Values estimated by a neural network for materials that may not exist (not calculations)

crystal & space group & system & method & remark & result \\
\hline
LiGaSeS & Cm & Si on Ga's site & an ML model of the study of a defect (r2SCAN+rVV10, against HSE06's band edges) & further charges may be stable & formation energy of the defect with the Fermi level at mid-gap, under growth conditions that favour it 0.4 eV \\
Mg$_3$Ti/a-Al$_2$O$_3$ & - & - & ML-DFT-r2SCAN & a learned potential made the glass & work per unit area to separate the interface without relaxation 1.7 J/m^2 \\
Li$_3$Cr$_2$Cd$_3$W$_3$Au$_2$F$_{38}$ & No. 12 & - & ML-r2SCAN+U & - & estimated band-gap energy 1.2 eV \\
NaHPb$_4$S$_{10}$ & No. 5 & - & ML-DFT-HSE06 & - & estimated band-gap energy 1.8 eV \\
Ba$_{0.5}$Sr$_{0.5}$Zr$_{0.25}$Ge$_{0.75}$O$_3$/SrTiO$_3$ heterojunction, coherently strained to (001)-oriented LaInO$_3$ & - & - & an ML model of a dielectric-dependent hybrid with spin–orbit coupling & this method failed a lab check & valence band offset (first layer relative to the second layer) -0.3 eV \\
Ti$_3$Nb$_4$Al$_8$C$_{13}$ & No. 99 & aluminum vacancy (Va$_\text{Al}$) diffusion, path: the easiest & ML-r2SCAN on a learned potential's paths & - & migration energy 1.4 eV \\
Au(Cd) alloy at 600 K & - & - & ML-DFT-r2SCAN & - & grain-boundary segregation free energy ΔG$_{seg}$ -0.2 eV \\
CoGaTaS$_5$ & No. 156 & tantalum vacancy (Va$_\text{Ta}$) diffusion, path: the easiest & ML-r2SCAN+rVV10 on a learned potential's paths & - & migration energy 1.8 eV \\
YBiSn$_2$O$_7$ & No. 74 & - & ML-DFT-HSE06 & - & estimated band-gap energy 4.0 eV \\
Sr$_2$CuZn$_7$ & No. 115 & - & ML-DFT-r2SCAN & - & ω$_p$ 5.6 eV \\
BiY$_2$Te$_5$ & No. 11 & - & ML-r2SCAN+rVV10 & - & ΔE$_f$ -1.1 eV atom⁻¹ \\
K$_2$Zn$_2$Pt$_2$GaSe$_3$ (30$\bar{1}$) & No. 5 & - & an ML model of the study of adsorption in HSE06+D4 (starting from r2SCAN's structures) & - & CH$_3$ adsorption energy (HSE06+D4) 0.5 eV \\
LaSe2 & P63/mmc & (0001) surface & ML-r2SCAN+rVV10 & - & ionization potential 6.3 eV \\
Nd$_2$MgZrO$_6$ & No. 14 & - & ML-DFT-r2SCAN & - & high-frequency dielectric constant 4.3 \\
Sr$_2$CaMn$_7$P$_8$O$_{30}$ & No. 14 & - & ML-r2SCAN+U & - & G-modulus 42 GPa \\
hafnium digermanide & No. 12 & neutral vacant germanium site (Va$_\text{Ge}$), Ge-rich & ML-DFT-r2SCAN & - & E$_{form}$ 0.8 eV \\
AgCu$_3$I$_4$ & No. 215 & interstitial magnesium atom (Mg$_\text{i}$) & an ML model of the study of a defect (r2SCAN, against HSE06's band edges) & further charges may be stable & formation energy of the defect with the Fermi level at mid-gap, under growth conditions that favour it 3.1 eV \\
amorphous As21Te79 & - & - & an ML model of a learned potential & - & mass density (ρ) 5.7 g cm⁻³ \\
Mo(Li) alloy at 550 K & - & - & ML-DFT-r2SCAN & - & grain-boundary segregation free energy ΔG$_{seg}$ -0.6 eV \\
BaRh$_2$Zn & No. 59 & - & ML-DFT-r2SCAN & - & ω$_p$ 2.7 eV \\
Ba$_3$NiAu & No. 12 & - & ML-r2SCAN+rVV10 & - & G-modulus 7 GPa \\
Ge$_2$Te$_3$ (22$\bar{1}$) & No. 5 & - & ML-DFT-r2SCAN & - & ionization potential 5.3 eV \\
Mg$_2$BiSe & No. 166 & - & ML-DFT-r2SCAN & - & G-modulus 21 GPa \\
Zr$_6$Re$_6$AlSi$_5$ & No. 189 & - & ML-DFT-r2SCAN & - & estimated band-gap energy 0.0 eV \\